Machine-learning estimates, not calculations

{"compound": "polar orthorhombic HfO2", "system": "W on Hf's site next to Y on Hf's site", "method": "surrogate HSE06", "binding energy of the complex formed via W_Hf(0) + Y_Hf(-1) → W_Hf–Y_Hf(-1) [eV]": 0.06}